# Learned estimates of DFT results for materials that may not exist (not simulated directly)

With ML-r2SCAN, we obtain for Rh7Pd5OsFe7 in C2/m, No. 12 a volume-normalised absorption cross-section of a small spherical particle in water over 400–700 nm of 10.3 μm²/μm³.
With ML-r2SCAN, we obtain for NiZrHf2 in P4/mmm, No. 123 a volume-normalised absorption cross-section of a small spherical particle in water over 400–700 nm of 17.0 μm²/μm³.
Calculations on NiNb2S5 in Cmcm, No. 63 with ML-r2SCAN+rVV10 yield a volume-normalised absorption cross-section of a small spherical particle in water over 400–700 nm of 12.8 μm²/μm³.
With ML-r2SCAN, we obtain for Nb2NiLaN4 in Cmcm, No. 63 a volume-normalised absorption cross-section of a small spherical particle in water over 400–700 nm of 13.8 μm²/μm³.
With ML-r2SCAN, we obtain for Ti5B2Sb in I4/mcm, No. 140 a volume-normalised absorption cross-section of a small spherical particle in water over 400–700 nm of 14.6 μm²/μm³.
Calculations on Ga5Pt6Pd in Immm, No. 71 with ML-r2SCAN yield a volume-normalised absorption cross-section of a small spherical particle in water over 400–700 nm of 17.4 μm²/μm³.
With ML-r2SCAN, we obtain for Rh4NiMg5 in P4/mmm, No. 123 a volume-normalised absorption cross-section of a small spherical particle in water over 400–700 nm of 24.8 μm²/μm³.
With ML-r2SCAN, we obtain for Zr2Zn4Ag3Rh2W in Fm-3m a volume-normalised absorption cross-section of a small spherical particle in water over 400–700 nm of 12.8 μm²/μm³.
With ML-r2SCAN, we obtain for Al9Ni2 in P21/c, No. 14 a volume-normalised absorption cross-section of a small spherical particle in water over 400–700 nm of 8.17 μm²/μm³.
Calculations on RuInY2 in Fm-3m, No. 225 with ML-r2SCAN yield a volume-normalised absorption cross-section of a small spherical particle in water over 400–700 nm of 15.2 μm²/μm³.
With ML-r2SCAN, we obtain for Ba2Pd3CuZn4 in P-4m2 a volume-normalised absorption cross-section of a small spherical particle in water over 400–700 nm of 25.9 μm²/μm³.
With ML-r2SCAN, we obtain for MgGaRuIr in F-43m a volume-normalised absorption cross-section of a small spherical particle in water over 400–700 nm of 22.8 μm²/μm³.
Calculations on Lu2Zn3Si6Ni2Au3 in Pnma with ML-r2SCAN yield a volume-normalised absorption cross-section of a small spherical particle in water over 400–700 nm of 11.6 μm²/μm³.
Calculations on Sc6PtIn2 in P-62m with ML-r2SCAN yield a volume-normalised absorption cross-section of a small spherical particle in water over 400–700 nm of 20.5 μm²/μm³.
With ML-r2SCAN, we obtain for Al8Ni4Dy in I4/mmm, No. 139 a volume-normalised absorption cross-section of a small spherical particle in water over 400–700 nm of 13.3 μm²/μm³.
With ML-r2SCAN, we obtain for AlRh2La3 in P4/mmm, No. 123 a volume-normalised absorption cross-section of a small spherical particle in water over 400–700 nm of 15.0 μm²/μm³.
Calculations on Sc3Ta3Si3NiRh3 in P-62m with ML-r2SCAN yield a volume-normalised absorption cross-section of a small spherical particle in water over 400–700 nm of 12.4 μm²/μm³.
Calculations on HfAl3Ag3Pt3Au3 in Pm with ML-r2SCAN yield a volume-normalised absorption cross-section of a small spherical particle in water over 400–700 nm of 18.1 μm²/μm³.
With ML-r2SCAN+rVV10, we obtain for BiAg3Sr in P21/m, No. 11 a volume-normalised absorption cross-section of a small spherical particle in water over 400–700 nm of 18.8 μm²/μm³.
With ML-r2SCAN+rVV10, we obtain for Hf4PdCu in P4/mmm a volume-normalised absorption cross-section of a small spherical particle in water over 400–700 nm of 13.8 μm²/μm³.
With ML-r2SCAN+rVV10, we obtain for Rh3S4 in R-3m, No. 166 a volume-normalised absorption cross-section of a small spherical particle in water over 400–700 nm of 13.6 μm²/μm³.
Calculations on Sr2Pt5Si in I4mm with ML-r2SCAN yield a volume-normalised absorption cross-section of a small spherical particle in water over 400–700 nm of 16.9 μm²/μm³.
Calculations on In3NiSc8 in P63mc, No. 186 with ML-r2SCAN yield a volume-normalised absorption cross-section of a small spherical particle in water over 400–700 nm of 17.7 μm²/μm³.
Calculations on Sr2Pt3ZnGe4 in P-4m2 with ML-r2SCAN yield a volume-normalised absorption cross-section of a small spherical particle in water over 400–700 nm of 26.4 μm²/μm³.